{"formula": "bismuth yttrium gallium oxide Bi2YGaO6", "sg": "P21/c", "case": "at 300 K", "xc": "ML-r²SCAN", "κ_lat [W/m·K]": 2.21}